Surrogate-model predictions

Crystal	Theory	Remark	Work of separation [J/m²]
Pt2B (0001) (P63/mmc)/CaZn2P2 (0001) (P-3m1)	ML-predicted r²SCAN+rVV10	this method failed a lab check: work of separation	2.35
I-4 Ni3P(110) on P4/nmm BiOBr(001)	ML-predicted r²SCAN+rVV10	this method failed a lab check: work of separation	0.51
Au (110) (Fm-3m)/HfPdSn (110) (F-43m)	ML-predicted r²SCAN+rVV10	this method failed a lab check: work of separation	2.8
Al (001)/PbWO4 (001) (scheelite type)	ML-predicted r²SCAN+rVV10	this method failed a lab check: a work of adhesion's change between two substrates	0.93
YbSi2 (11-20) (P6/mmm)/YSi2 (11-20) (P6/mmm)	ML-predicted r²SCAN+rVV10	-	1.38
Cu3Sn (001) (Pmmn)/Ti2N (111) (P42/mnm)	ML-predicted r²SCAN+rVV10	-	2.95
P42/mnm MoO2(101) on C2/m TaSb2(20-1)	ML-predicted r²SCAN+rVV10	-	1.21
CuMnAs (001) (P4/nmm)/SrMg2N2 (0001) (P-3m1)	ML-predicted r²SCAN+rVV10	this method failed a lab check: work of separation	1.56
AcH2 (110) (Fm-3m)/AgAlO2 (10-10) (P63/mmc)	ML-predicted r²SCAN+rVV10	this method failed a lab check: work of separation	1.57
PaAs (100) (Fm-3m)/CuAl (11-2) (C2/m)	ML-predicted r²SCAN+rVV10	-	1.87
LaNi2 (110) (Fd-3m)/ZnP2 (001) (P43212)	ML-predicted r²SCAN+rVV10	this method failed a lab check: work of separation	1.85
TaO2 (100) (P42/mnm)/Au (110) (Fm-3m)	ML-predicted r²SCAN+rVV10	-	0.84
Nb (111) (Im-3m)/AlGaAs2 (001) (P-4m2) [zincblende (100)]	ML-predicted r²SCAN+rVV10	this method failed a lab check: work of separation	3.32
Sr4P2O (001) (I4/mmm)/BaI2 (100) (Pnma)	ML-predicted r²SCAN+rVV10	-	0.3
TaB2 (10-12) (P6/mmm)/TaN (100) (Fm-3m)	ML-predicted r²SCAN+rVV10	-	4.37
Pt (111) (Fm-3m)/AuBr (001) (P42/ncm)	ML-predicted r²SCAN+rVV10	this method failed a lab check: work of separation	0.65